| Compound | Functional | Remark | Result |
|---|---|---|---|
| In0.75Ga0.25As0.8125Sb0.1875/In0.9375Al0.0625As0.4375P0.5625 interface grown on In0.25Al0.75Sb(001) | ML-HSE06+SOC | this method failed a lab check | ΔE_c (In0.9375Al0.0625As0.4375P0.5625 relative to In0.75Ga0.25As0.8125Sb0.1875) 0.31 eV |
| In0.1875Al0.8125As0.9375Sb0.0625/InAlAs (In fraction 0.0625) interface grown on In0.75Ga0.25P(001) | ML-HSE06+SOC | this method failed a lab check | ΔE_c (In0.0625Al0.9375As relative to In0.1875Al0.8125As0.9375Sb0.0625) -0.13 eV |